Q: What does ML-DFT-r2SCAN give for lanthanum oxide (C2/m, no. 12)?
A: The speed of sound (transverse waves) is 2.69 km s⁻¹.

Task: estimate the ML-r2SCAN+U result for Na₃Ni₂OsO₆ (C2/m, no. 12).
Answer: elastic stiffness constant C33 195 GPa

Task: estimate the ML-r2SCAN+rVV10 and r2SCAN result for CaMgAg₄Sn₂Te₈ (I4̄2m, no. 121).
Answer: polaron binding energy Ep (holes) 8.6 meV

Q: What does ML-DFT-r2SCAN give for ZnSiW₂O₈ (P2₁/c, no. 14)?
A: The elastic stiffness constant C66 is 81.1 GPa.